Surrogate-model predictions for known or invented materials (not calculations).

[ML-r2SCAN+rVV10] amorphous Si57N24Ni19 oxide (remark: a learned potential made the glass): Young's modulus = 64 GPa
[ML-r2SCAN+rVV10] Ta2O5/Al2O3-doped HfO2 glass (13.7 mol% Ta2O5 and 10.6 mol% Al2O3) (remark: a learned potential made the glass): Young's modulus = 139 GPa
[ML-r2SCAN] amorphous W71B29 (remark: a learned potential made the glass; the modulus is about 15% above a fully relaxed glass's): Young's modulus = 279 GPa
[ML-r2SCAN+rVV10] Si0.41Al0.36Ca0.23OxNy glass (N/(N+O) = 0.5) (remark: a learned potential made the glass): Young's modulus = 142 GPa
[ML-r2SCAN+rVV10] amorphous Ti52Zr48 oxynitride with 77% N (remark: a learned potential made the glass): Young's modulus = 162 GPa
[ML-r2SCAN+rVV10] Se44Zr30As26 glass (remark: a learned potential made the glass): Young's modulus = 47.4 GPa
[ML-r2SCAN] non-crystalline Y49Fe29Zr12Si10 (remark: a learned potential made the glass; the modulus is about 15% above a fully relaxed glass's): Young's modulus = 54 GPa
[ML-r2SCAN+rVV10] Sr0.62B0.38OxNy glass (N/(N+O) = 0.16) (remark: a learned potential made the glass): Young's modulus = 52.0 GPa
[ML-r2SCAN+rVV10] amorphous Zr60Hf32Bi8 oxide (remark: a learned potential made the glass): Young's modulus = 134 GPa
[ML-r2SCAN+rVV10] Te49Hf21Sn18W12 glass (remark: a learned potential made the glass): Young's modulus = 40.3 GPa
[ML-r2SCAN+rVV10] Ta2O5-TiO2-ZrO2 glass (39.7 mol% TiO2 and 18.4 mol% ZrO2, balance Ta2O5) (remark: a learned potential made the glass): Young's modulus = 102 GPa
[ML-r2SCAN+rVV10] amorphous Sn35Ga34Zr25Zn6 oxide (remark: a learned potential made the glass): Young's modulus = 127 GPa
[ML-r2SCAN+rVV10] Si0.21B0.16C0.35N0.28 glass (mass density 2.530 g cm⁻³) (remark: a learned potential made the glass): Young's modulus = 227 GPa
[ML-r2SCAN] non-crystalline Zr89Mo7Si4 (remark: a learned potential made the glass; the modulus is about 15% above a fully relaxed glass's): Young's modulus = 69 GPa
[ML-r2SCAN+rVV10] Bi2O3-ZrO2-Ta2O5-Al2O3 glass (30.5 mol% ZrO2, 10.2 mol% Ta2O5 and 10.2 mol% Al2O3, balance Bi2O3) (remark: a learned potential made the glass): Young's modulus = 66 GPa
[ML-r2SCAN+rVV10] Zn0.4In0.38Sn0.22O1.41 glass (remark: a learned potential made the glass): Young's modulus = 108 GPa
[ML-r2SCAN+rVV10] Si0.92Al0.08OxNy glass (N/(N+O) = 0.37) (remark: a learned potential made the glass): Young's modulus = 137 GPa
[ML-r2SCAN+rVV10] B2O3-doped TeO2 glass (19 mol% B2O3) (remark: a learned potential made the glass): Young's modulus = 46.3 GPa
[ML-r2SCAN] amorphous Zr74Ta21P5 (remark: a learned potential made the glass; the modulus is about 15% above a fully relaxed glass's): Young's modulus = 80 GPa
[ML-r2SCAN+rVV10] S76Sb20Ge4 glass (remark: a learned potential made the glass): Young's modulus = 15.6 GPa
[ML-r2SCAN] non-crystalline W80Hf14Ni6 (remark: a learned potential made the glass; the modulus is about 15% above a fully relaxed glass's): Young's modulus = 188 GPa
[ML-r2SCAN+rVV10] amorphous Si40Sc37Cu23 oxide (remark: a learned potential made the glass): Young's modulus = 90 GPa
[ML-r2SCAN+rVV10] amorphous Hf55Al41Si4 oxide (remark: a learned potential made the glass): Young's modulus = 151 GPa
[ML-r2SCAN+rVV10] Ga39Te32Nb15As14 glass (remark: a learned potential made the glass): Young's modulus = 49.7 GPa
[ML-r2SCAN+rVV10] Se74Sb19Ta7 glass (remark: a learned potential made the glass): Young's modulus = 18.8 GPa
[ML-r2SCAN+rVV10] Au0.1Se0.9 glass (remark: a learned potential made the glass): Young's modulus = 14.6 GPa
[ML-r2SCAN+rVV10] Si0.79B0.13Mg0.08OxNy glass (N/(N+O) = 0.66) (remark: a learned potential made the glass): Young's modulus = 179 GPa
[ML-r2SCAN+rVV10] amorphous Si55Al24Ti21 oxynitride with 50% N (remark: a learned potential made the glass): Young's modulus = 162 GPa
[ML-r2SCAN+rVV10] Al2O3-SrO-WO3 glass (42.3 mol% SrO and 11.7 mol% WO3, balance Al2O3) (remark: a learned potential made the glass): Young's modulus = 84 GPa
[ML-r2SCAN+rVV10] Te92Ge4Se4 glass (remark: a learned potential made the glass): Young's modulus = 18.8 GPa
[ML-r2SCAN+rVV10] amorphous Sb74S26 (remark: a learned potential made the glass): Young's modulus = 28.1 GPa
[ML-r2SCAN+rVV10] Ta2O5-Nb2O5-HfO2-Al2O3 glass (23 mol% HfO2, 22.1 mol% Nb2O5 and 5.3 mol% Al2O3, balance Ta2O5) (remark: a learned potential made the glass): Young's modulus = 89 GPa